| Formula | Space group | Method | Result |
|---|---|---|---|
| Ag$_{3}$Al$_{3}$Mg$_{9}$Pt$_{5}$V | No. 38 | ML-r²SCAN | shear modulus 44 GPa |
| GaPO3ClF | P3 | ML-r2SCAN+rVV10 | mean electron effective mass 0.6 m_e |